# Predictions of a model fitted to DFT (not simulated directly)

[ML-r2SCAN with HSE06 band edges] ScRu/InAs(110) contact (remark: this method failed a lab check): electron injection barrier = -0.55 eV
[ML-r2SCAN with HSE06 band edges] Yb3Si5 on AlGaSb2(110) (remark: this method failed a lab check): electron injection barrier = 0.35 eV
[ML-r2SCAN with HSE06 band edges] Hf5Sn3/AlGaN2(10-10) contact (remark: this method failed a lab check): electron injection barrier = 1.40 eV
[ML-r2SCAN with HSE06 band edges] Au3Cu/AlN(0001) contact (remark: this method failed a lab check): electron injection barrier = 2.40 eV